According to ML-r2SCAN+rVV10, Fm$\bar{3}$m Pd(111) deposited on P$\bar{4}$m2 AlInAs$_2$(100) [zincblende (110)] (remark: this method failed a lab check) has a work per unit area to separate the interface into two free surfaces of 2.73 J/m². At the ML-r2SCAN+rVV10 level, the (111) surface of Ba2P (Fm-3m) shows an electron work function of 2.21 eV. At the ML-r2SCAN+U level, manganese tungstate (I4$_1$md) (remark: without LO-TO splitting) shows a maximum zone-center phonon frequency (no LO-TO splitting) of 876 1/cm. According to ML-r2SCAN, Ag3 La2 Ni1 Zn4 (P$\bar{4}$m2) has a ΔH$_f$ of -0.24 eV/atom.